Surrogate-model predictions

Calculations on a defect pair of a Mn atom occupying an Al lattice site and a Cr interstitial defect in theta-Al<sub>2</sub>O<sub>3</sub> (C2/m, no. 12) with surrogate HSE yield a binding energy (positive if they attract) (Fermi level at the valence band's top) of -1.83 eV.
With ML-estimated HSE, we obtain for S on O's site next to interstitial H in MgO (Fm-3m) a binding energy (positive if they attract) (S_O(+2) + H_i(+1) → S_O–H_i(+3)) of -0.33 eV.
With ML-estimated HSE, we obtain for a defect pair of a Cu interstitial defect and a N interstitial defect in Si-I a binding energy (positive if they attract) (Cu_i(+1) + N_i(-1) → Cu_i–N_i(0)) of 1.48 eV.
With surrogate HSE, we obtain for a defect pair of a Si atom occupying a Zn lattice site and a Cl interstitial defect in wurtzite ZnO (P6<sub>3</sub>mc, no. 186) a binding energy (positive if they attract) (between neutral defects) of -1.17 eV.
With surrogate HSE, we obtain for Be on Ti's site next to Li on Ti's site in anatase TiO2 (I41/amd) a binding energy (positive if they attract) (between neutral defects) of 1.09 eV.
With ML-estimated HSE, we obtain for Be on C's site next to interstitial vanadium (V, which isn't a vacancy) in 4H-SiC (P63mc) a binding energy (positive if they attract) (Be_C(0) + vanadium_i(+2) → Be_C–vanadium_i(+2)) of 3.24 eV.
With ML-predicted HSE, we obtain for a defect pair of a P atom occupying an O lattice site and a Sb atom occupying a Be lattice site in wurtzite BeO (P6<sub>3</sub>mc, no. 186) a binding energy (positive if they attract) (P_O(-1) + Sb_Be(-1) → P_O–Sb_Be(-2)) of 1.03 eV.
With estimated HSE, we obtain for a defect pair of an O atom occupying a N lattice site and an Y atom occupying a Ga lattice site in hexagonal GaN a binding energy (positive if they attract) (O_N(+1) + Y_Ga(0) → O_N–Y_Ga(+1)) of 0.45 eV.
With ML-predicted HSE, we obtain for Nb on Hf's site next to Ta on Hf's site in monoclinic HfO2 (P21/c) a binding energy (positive if they attract) (Nb_Hf(-1) + Ta_Hf(+1) → Nb_Hf–Ta_Hf(0)) of 0.33 eV.
Calculations on a defect pair of a Re atom occupying a Zr lattice site and a W atom occupying a Hf lattice site in monoclinic HfZrO<sub>4</sub> (Pc, no. 7) (ordered alloy) with ML-predicted HSE yield a binding energy (positive if they attract) (Re_Zr(-2) + W_Hf(-2) → Re_Zr–W_Hf(-4)) of 0.29 eV.
Calculations on a defect pair of a Ca atom occupying a Si lattice site and a Ni interstitial defect in zircon (ZrSiO<sub>4</sub>) with ML-predicted HSE yield a binding energy (positive if they attract) (Ca_Si(-1) + Ni_i(+2) → Ca_Si–Ni_i(+1)) of 2.3 eV.
With estimated HSE, we obtain for Sn on Ge's site next to interstitial O in zinc-blende SiGe (F-43m) (an ordered alloy) a binding energy (positive if they attract) (Fermi level at the valence band's top) of 0.02 eV.